# Output of a DFT surrogate for real and hypothetical materials

| Formula | Space group | System | Theory | Remark | Result |
|---|---|---|---|---|---|
| ScCoNi2O6 | Pnma | - | ML-r2SCAN+U | - | average linear thermal expansion coefficient at 300 K 7.4 ppm/°C |
| amorphous Zr84Si16 | - | - | ML-DFT-r2SCAN | a learned potential made the glass; the modulus is about 15% above a fully relaxed glass's | elastic modulus (E) 89 GPa |
| orthorhombic AlGaN2(110) [wurtzite (10-10)]/monoclinic yttrium disilicate (110) interface | - | - | ML-r2SCAN+rVV10 | this method failed a lab check | ideal work of separation 1.71 J/m^2 |
| Ba7Hg7Cl4O6 | Pbcm | - | ML-DFT-r2SCAN | - | bulk modulus K 37.5 GPa |
| bilayer Pt3Sn2Se2 | - | - | ML-r2SCAN+rVV10 | this method failed a lab check | W_sep 0.526 J/m^2 |
| rhombohedral barium hexafluorosilicate (11-20)/cubic Pd16S7(110) interface | - | - | ML-r2SCAN+rVV10 | this method failed a lab check | ideal work of separation 0.49 J/m^2 |
| Cu2MgGeSe4 | I-42m | - | ML-DFT-r2SCAN | - | hole eff. mass 0.76 m0 |
| Ba4YSbO8 | Cmmm | - | ML-DFT-PBEsol | - | estimated electronic band gap 3.18 eV |
| NaGeBO4 | Pca21 | - | ML-DFT-r2SCAN | - | formation enthalpy -2.18 eV/atom |
| NASICON-type rubidium zirconium phosphate | - | - | ML-DFT-r2SCAN | - | CBM effective mass 7.7 m0 |
| Ag5CrF8 | P21/c | - | ML-DFT-r2SCAN | - | estimated electronic band gap 1.07 eV |
| BaCd(SO4)2 | C2/m | - | ML-r2SCAN+U | - | hole eff. mass 3.3 m0 |
| TaNi2–cadmium selenide (0001) interface | - | - | ML-r2SCAN with HSE06 band edges | this method failed a lab check | electron barrier height -0.33 eV |
| zinc oxide (ZnO) | P63mc | In_Zn | ML-DFT-HSE06 | further charges may be stable | trap level Et − Ev (+1/0) 2.46 eV |
| W2Si3As3S4 | P312 | (11-22)-oriented surface | ML-DFT-r2SCAN | - | ionization energy 5.25 eV |
| Rh2GeIn | I4/mmm | (100)-oriented surface | ML-DFT-r2SCAN | - | work function φ 4.48 eV |